We used a machine-learned model to estimate what the named method would give for every value below; these are not calculations or measurements. Some random noise has been added.

In the ML-HSE06 description of a pair made of the gallium vacancy and an interstitial silver atom in zinc blende gallium arsenide (F4̄3m), the binding energy Eb (neutral defects, positive means attraction) is about 3.6 eV.
Here the work of separation (relaxed separated slabs minus the joined interface, per unit area, with the impurity on its preferred side) for the Pd(111)/Ta2O5(100) (B-type pentoxide structure) interface with boron impurities at 1.0e15 cm⁻² (remark: this method failed a lab check: a work of adhesion's change between two substrates) is given by ML-r2SCAN+rVV10 as about 0.9 J/m2.
System: a substitutional O atom complexed with a substitutional Au atom in Si-I; functional: ML-HSE06; Eb (neutral pair from neutral constituents, isolated defects minus complex): about 1.7 eV.
Within the ML-r²SCAN approximation, the dopant segregation energy (best interface site relative to the semiconductor interior, negative if the interface is preferred) for sulfur at a site normally held by Ge at the junction of Pd2Ge (Fe2P type) and Ge(111) (remark: an idealized interface) takes the value -1.90 eV.
What does ML-HSE06 give for the defect-pair binding energy (all species neutral, positive for attraction) of the nearest-neighbour configuration of the Ta_Mo substitutional defect and aluminum substituting for Mo in MoS2 monolayer? 0.84 eV.
Within the ML-r²SCAN approximation, the segregation energy (final minus initial energy as the dopant leaves the semiconductor interior for the best interface site) for arsenic occupying one Ge site at an interface site in the Sb/Ge(001) stack (remark: an idealized interface) takes the value -0.86 eV.
Question: For platinum at an interstitial site attached to the vacancy-dopant cluster Mg4V in Si, what is the interstitial trapping energy (energy before capture minus energy after, neutral charge states throughout) in ML-HSE06? Answer: 2.37 eV.
For vanadium on Ga's site next to interstitial Ag in zinc-blende GaAs (F-43m), the binding energy E_b (neutral defects, energy cost of separating the pair) expected from ML-HSE06 is 0.7 eV.
